Machine-learning estimates (not simulated directly):

Within ML-r2SCAN, Ir₂Ni₃Cu (P4/mmm, #123) is found to have an E_coh of 5.3 eV atom⁻¹.

Within ML-r2SCAN, CsCO₂N₅ (Cc, #9) is found to have an average speed of sound of 1.6 km s⁻¹.